Neural-network predictions for known or invented materials.

We ran ML-r2SCAN+rVV10 with HSE06 band edges on a Mg_Si center in SiAs4Mg8 (F-43m, No. 216) (growth conditions most conducive to defect formation) (remark: further charges may be stable) and found that its energy of defect formation with the Fermi level at the gap centre is 1.79 eV.
When a S_O center in Y5Te2S2NO2 (P2_12_12, No. 18) (growth conditions most conducive to defect formation) is calculated with ML-r2SCAN with HSE06 band edges (remark: further charges may be stable), the energy of defect formation with the Fermi level at the gap centre is 1.72 eV.
We ran ML-HSE06, on the structure from r2SCAN+rVV10 on SiAsP (R3m) and found that its optical dielectric constant ε∞ calculated with HSE06 is 9.2.
We ran ML-HSE06 + spin-orbit coupling on the AlSb/InSb0.1875As0.8125 interface (substrate: GaSb(110)) (remark: this method failed a lab check) and found that its VBO (AlSb − InAs0.8125Sb0.1875) is 0.01 eV.
When yttrium ruthenium gallium phosphide (Y3Ru3GaP2) (P-62m, No. 189) is calculated with ML-r2SCAN, the bulk modulus B is 146 GPa.
We ran ML-HSE06 + spin-orbit coupling on the CdS/Ga0.125In0.875As interface (substrate: GaAs(001)) (remark: this method failed a lab check) and found that its CBO (In0.875Ga0.125As − CdS) is -0.07 eV.
When Fe12SnB4Sb3 (Pm-3m, No. 221) is calculated with ML-r2SCAN, the bulk modulus B is 138 GPa.
We ran ML-r2SCAN+rVV10 with HSE06 band edges on the La2SiO5 (100) (X1 oxyorthosilicate structure)–Rh (111) interface and found that its electron Schottky barrier is 3.17 eV.
We ran ML-r2SCAN+U on copper gallium rhodium oxide (Cu2GaRhO4) (P-3m1, No. 164) (remark: without LO-TO splitting) and found that its ω_max(Γ) is 746 cm⁻¹.
When rubidium titanium bromide (RbTiBr3) (P-1, No. 2) is calculated with ML-r2SCAN+U+rVV10 and HSE06, the static εr is 6.8.
We ran ML-r2SCAN on strontium titanium iron oxide (Sr6Ti2Fe7O20) (P-3m1, No. 164) and found that its static εr is 39.7.
When the NaSbO3/LaScO3 interface (substrate: SrTiO3(001)) is calculated with an ML model of a dielectric-dependent hybrid + spin-orbit coupling (remark: this method failed a lab check), the CBO (LaScO3 − NaSbO3) is 3.70 eV.
We ran ML-r2SCAN+rVV10 on CsZrSi3Cl3O7 (P1, No. 1) and found that its modulus of elasticity in shear is 18.4 GPa.
We ran an ML model of an optimally tuned hybrid with spin-orbit coupling on ordered BaMn2Sn0.5Ge0.5Te4 (P-1, No. 2) and found that its predicted energy gap is 1.50 eV.
When Ba3ScRuO6 (R-3c) is calculated with ML-r2SCAN, the bulk modulus B is 113 GPa.
When cubic TiIr3 (100)/orthorhombic Rh2O3 (100) is calculated with ML-r2SCAN+rVV10 with HSE06 band edges (remark: this method failed a lab check), the electron Schottky barrier is 0.99 eV.
We ran ML-r2SCAN+rVV10 on C8H15N3O (P-1, No. 2) and found that its valence-band hole effective mass is 7.4 mₑ.
When Cu(001) on B-ended ZrB2(0001) (aluminium diboride structure) is calculated with ML-r2SCAN+rVV10 (remark: this method failed a lab check), the work of separation W_sep is 4.29 J m⁻².
We ran ML-r2SCAN on the (20-1) surface of Y2Ir2Zn (C2/c) and found that its vacuum work function is 3.45 eV.
When the 4H-SiC (000-1)–ErSi interface is calculated with ML-r2SCAN with HSE06 band edges (remark: this method failed a lab check; 4f levels left out), the electron Schottky barrier is 2.24 eV.
We ran ML-r2SCAN on strontium platinum boride (SrPt6B4) (P-3m1, No. 164) and found that its ΔEf is -0.42 eV atom⁻¹.
When In0.43Nb0.37Si0.2O1.97 glass is calculated with ML-r2SCAN (remark: a learned potential made the glass), the static dielectric constant is 14.9.
When the Tl (10-10)/single-layer SnS junction is calculated with ML-r2SCAN+rVV10, the unrelaxed work of separation W_sep is 0.45 J m⁻².
When a neutral V_O center in Ru3Sb5O16 (P-42_1m, No. 113) (oxygen-rich environment) is calculated with ML-r2SCAN, the formation energy E_f is 2.95 eV.